Crystal, Space group, System, Functional, Remark, Result
monolayer MoSSe (S side down) on HfSiS, -, -, ML-r²SCAN+rVV10, -, unrelaxed separation energy per unit area 0.30 J/m2
monoclinic V3Y2PuS6, C2/m, -, ML-r2SCAN, -, CBM effective mass 8.8 m0
tetragonal CaRhZnSi2, I-4m2, -, ML-r2SCAN, -, Drude plasma energy ħΩ_p 4.72 eV
amorphous La54Zr37Ti9 oxide, -, -, ML-r²SCAN+rVV10, a learned potential made the glass, Young's modulus (Y) 99 GPa
orthorhombic Sr3P4, Fdd2, "H(i) center, in the growth limit that most favours this defect", ML-r²SCAN+rVV10 with HSE06 band edges, further charges may be stable, formation energy (E_F = E_g/2) 1.06 eV
hexagonal lanthanum fluoride selenide (10-10) covered by hexagonal vanadium diboride (10-11), -, -, ML-r²SCAN+rVV10 with HSE06 band edges, this method failed a lab check, n-type Schottky barrier 0.64 eV
Pnma NdScO3(001) on P-4m2 AlInP2(100) [zincblende (110)], -, -, ML-r²SCAN+rVV10 with HSE06 band edges, 4f levels left out, E_v(NdScO3) - E_v(AlInP2) -2.42 eV
monoclinic TlLa2NpO8, P2/m, -, ML-r2SCAN, -, predicted energy band gap 1.09 eV
amorphous Si0.1Ti0.9O2/1L-WS2, -, -, ML-r²SCAN with hybrid band edges, a learned potential made the glass; this method failed a lab check, "conduction band offset (CBO, Ti0.9Si0.1O2 relative to WS2) 0.11 eV"
monoclinic K2Ac3AlB4O13, P21/c, 300 K, ML-r2SCAN, -, isotopically pure lattice thermal conductivity 1.39 W/mK
a-SiO2/a-HfO2 interface with HoO_x interlayer, -, -, ML-r2SCAN, a learned potential made the glass; this method failed a lab check; the HfO2 is largely crystalline, ΔV_T -0.340 V
orthorhombic HoCo2Ga, Pmma, -, ML-r2SCAN, 4f levels left out, predicted energy band gap 0.00 eV
orthorhombic Al3Ge, Pnma, -, ML-r2SCAN, -, predicted energy band gap 0.00 eV
Sr2TlF7, P21/c, -, ML-r2SCAN, -, high-frequency relative permittivity 2.55
orthorhombic Mg5Zr2Nb3C, Cmmm, -, ML-r2SCAN, -, Drude plasma energy ħΩ_p 3.31 eV
gallium arsenide (110) with a La4Rh3 overlayer, -, -, ML-r²SCAN with HSE06 band edges, this method failed a lab check, n-type Schottky barrier 0.54 eV
(11-1)-oriented monoclinic LaNiS2 surface, P21/c, from the bulk band edges, ML-r2SCAN, -, IP 4.31 eV
rhombohedral Cr3CoRuC3N, R3m, -, ML-r2SCAN, -, Drude plasma energy ħΩ_p 2.98 eV
hexagonal Hf6RhSb2, P-62m, -, ML-r2SCAN, without LO-TO splitting, maximum zone-center phonon frequency (no LO-TO splitting) 209 1/cm
amorphous SiO2/HfO2 with an oxide layer of 75% Y and 25% Pr, -, -, ML-r2SCAN, a learned potential made the glass; this method failed a lab check; the HfO2 is largely crystalline, ΔV_T -0.457 V
NbZn3 on InAlAs2(001), -, -, ML-r2SCAN, -, interface energy E_int 0.86 J/m2
trigonal Y3Sc5Cu6Te14Se, P3m1, -, ML-r²SCAN+rVV10, -, CBM effective mass 0.70 m0
monoclinic CaCe2N3, C2/m, -, ML-r2SCAN, -, predicted energy band gap 0.00 eV
triclinic BaCu4Sn2PbS8, P-1, "Li(Pb) center, in the growth limit that most favours this defect", ML-r²SCAN with HSE06 band edges, further charges may be stable, formation energy (E_F = E_g/2) 0.23 eV
tetragonal Sc3TcGa2, I4/mmm, -, ML-r2SCAN, -, Drude plasma energy ħΩ_p 3.52 eV
amorphous Tb0.8Sr0.2O1.02N0.25/Si3Ge, -, -, ML-r²SCAN with hybrid band edges, a learned potential made the glass; this method failed a lab check; 4f levels left out, "conduction band offset (CBO, Tb0.8Sr0.2O1.02N0.25 relative to Si3Ge) 1.27 eV"
triclinic Cs3Rb9Ac4As8O32, P-1, -, ML-r2SCAN, -, CBM effective mass 0.48 m0
monoclinic RuIrO3, Pm, -, ML-r2SCAN, -, Drude plasma energy ħΩ_p 3.13 eV
orthorhombic Ba3Nb2Ga6Te12S4, Cccm, 300 K, ML-r²SCAN+rVV10, -, isotopically pure lattice thermal conductivity 0.83 W/mK
hexagonal pentatitanium trisilicide (10-10)/hexagonal tungsten carbide (11-20) stack, -, -, ML-r²SCAN+rVV10, this method failed a lab check, ideal work of separation (W_sep) 5.18 J/m2
(H3Se)Ca(HCl)I2Cl, C2/m, -, ML-r²SCAN+rVV10, -, incompressibility 9.5 GPa
Sc3InP, Pm-3m, -, ML-r2SCAN, -, incompressibility 84 GPa